tetragonal K8OSe3 (I4/mmm), (100) surface plane by ML-r²SCAN → surface formation energy 0.26 J/m²
monoclinic CuNb2S6 (C2/m), (001) surface plane by ML-r²SCAN → surface formation energy 0.12 J/m²
orthorhombic Lu5Ge4 (Pnma), (010) surface plane by ML-GGA-PBEsol → surface formation energy 1.23 J/m²
cubic Lu2CaSe4 (Fd-3m), (310) surface plane by ML-r²SCAN → surface formation energy 0.68 J/m²
tetragonal W3PaC4 (P4/mmm), (110) surface plane by ML-r2SCAN+rVV10 → surface formation energy 2.10 J/m²
hexagonal Ba3SbBO3 (P63/mmc), (11-28) surface plane by ML-r2SCAN+rVV10 → surface formation energy 0.81 J/m²
TaNb6Y (Pm-3), (321) surface by ML-r²SCAN → surface formation energy 2.07 J/m²
tetragonal NiPt3 (I4/mmm), (001) surface plane by ML-r²SCAN → surface formation energy 2.13 J/m²
Ti7AlSi11Pt20 (F-43m), (211) surface by ML-r²SCAN → surface formation energy 1.75 J/m²
LiAg2SbS4 (I-42m), (001) surface by ML-r2SCAN+rVV10 → surface formation energy 0.43 J/m²
triclinic Mg3Al3InS8 (P1), (011) surface plane by ML-r2SCAN+rVV10 → surface formation energy 0.58 J/m²
tetragonal LiTa2NbGe4 (I4122), (310) surface plane by ML-r²SCAN → surface formation energy 1.47 J/m²
orthorhombic MnFe3S5 (Cmcm), (012) surface plane by ML-r2SCAN+U+rVV10 → surface formation energy 0.64 J/m²
monoclinic CsK7Au2O (Pm), (20-1) surface plane by ML-r²SCAN → surface formation energy 0.11 J/m²
cubic Ho2CrPbS4O4 (I-43m), (111) surface plane by ML-r2SCAN+rVV10 → surface formation energy 0.71 J/m²
tetragonal YCo2Si2 (I4/mmm), (105) surface plane by ML-r²SCAN → surface formation energy 1.97 J/m²
Sr2Y3Zr4BiO2 (P-3m1), (01-12) surface by ML-r²SCAN → surface formation energy 0.93 J/m²
Sr2TiInO6 (Fm-3m), (210) surface by ML-r²SCAN → surface formation energy 1.01 J/m²
rhombohedral Mg3Y4O9 (R3), (10-17) surface plane by ML-r²SCAN → surface formation energy 1.28 J/m²
cubic CuAg (Pm-3m), (321) surface plane by ML-r²SCAN → surface formation energy 1.27 J/m²
hexagonal LaPd5 (P6/mmm), (10-11) surface plane by ML-r²SCAN → surface formation energy 1.51 J/m²
triclinic Rb3As4OBr4Cl2F7 (P1), (010) surface plane by ML-r²SCAN → surface formation energy 0.08 J/m²
tetragonal Mg4Pd5Au4 (I4/m), (110) surface plane by ML-r²SCAN → surface formation energy 1.27 J/m²
Mg2Mn3Ga2Cu (C2/m), (131) surface by ML-r²SCAN → surface formation energy 1.15 J/m²